According to ML-r2SCAN+rVV10 with HSE06 band edges, Gd at the Na position (Gd_Na) in Na2HgGeSe4 (space group Cm) (remark: further charges may be stable; 4f levels left out) has an E(+/0) - E_VBM of 1.6 eV.
According to ML-r²SCAN, W0.45Ni0.26Al0.2Si0.09 glass (remark: a learned potential made the glass) has a ΔE_form of 0.0 eV atom⁻¹.
At the ML-r²SCAN level, ZnCd2O3 (01-12) (space group P-3m1) shows an ionization potential of 5.1 eV.
According to ML-r²SCAN, Ba2SiPdAl4 (space group Amm2) has a Drude plasma energy ħΩ_p of 3.3 eV.
According to ML-HSE06, K6Ba4SrHg2Te10 (space group Cm) has a predicted energy band gap of 1.9 eV.
At the ML-RPBE level, TaPd3 (001) (space group I4/mmm) shows an energy of adsorption of OOH (GGA-RPBE) of 2.6 eV.
According to an ML model of the study of a defect (r2SCAN+rVV10, against HSE06's band edges, with one trapped carrier's self-interaction removed), Zr on Ge's site in GeS2 (space group P21/c) (remark: further charges may be stable) has a ΔHf of the defect at EF = E_VBM + Eg/2 in its most favorable growth limit of 1.2 eV.
According to ML-r²SCAN, Y3HfC3 (space group P4mm) has a predicted energy band gap of 0.0 eV.
According to ML-r2SCAN, quasi-harmonic to first order, CaBaSi (space group P4/nmm) has a r2SCAN-calculated average linear thermal expansivity at T = 300 K of 14 ppm/°C.
According to ML-HSE06, CsMgScCl6 (space group P-31c) has a predicted energy band gap of 5.7 eV.
According to ML-r²SCAN, Mg5Tl2SeS7 (space group P1) has a shear modulus G of 16 GPa.
According to ML-r2SCAN+rVV10, amorphous Hf70Y23Al7 oxide (remark: a learned potential made the glass) has a Young's modulus (Y) of 141 GPa.
At the ML-r²SCAN level, CsB3O5 (space group P2_12_12_1) shows an ion-clamped dielectric constant of 2.4.
According to ML-r2SCAN+rVV10, a pair of Sc_Y and Y_Sc antisite defects in Y3ScSb2 (space group Ibam) (charge: 0) has an antisite pair formation energy (nearby sites) of 0.0 eV.
According to ML-r2SCAN+rVV10, LiSrIn4 (211) (space group I4/mcm) has a γ_surf of 0.7 J/m2.
At the ML-r2SCAN+rVV10 with HSE06 band edges level, the Ru(10-10)/WSSe monolayer (S side down) junction (remark: this method failed a lab check) shows an electron barrier height of 0.7 eV.
At the ML-r²SCAN level, Mg4NiBi (space group P4_2/nnm) shows a heat of formation of -0.1 eV atom⁻¹.
At the ML-HSE06 level, C at the O position (C_O) in LaCuOSe (space group P4/nmm) (remark: further charges may be stable) shows an E(+/0) - E_VBM of 0.6 eV.
According to ML-r²SCAN, the (11-24) surface of NaBeP (space group P63/mmc) (from the bulk band edges) has an ionization potential of 4.3 eV.
At the ML-r²SCAN level, Au8MnZn2 (space group C2/m) shows a Drude plasma energy ħΩ_p of 6.0 eV.
At the ML model of the study of a defect (r2SCAN, against HSE06's band edges) level, Nb at the Be position (Nb_Be) in BeZnSi2As4 (space group I-4) (remark: further charges may be stable) shows a ΔHf of the defect at EF = E_VBM + Eg/2 in its most favorable growth limit of 2.4 eV.
At the ML-r²SCAN level, a dilute Ni impurity in Hf (space group P6_3/mmc) shows a solution energy relative to the elemental solute of 0.7 eV.
At the ML-r2SCAN+rVV10 level, the (100) surface of K4ScAlF10 (space group P4/mmm) shows an ionization potential of 6.5 eV.
At the ML-r²SCAN level, Ag2Pb2Se3 (space group C2/c) shows a bulk modulus of 37 GPa.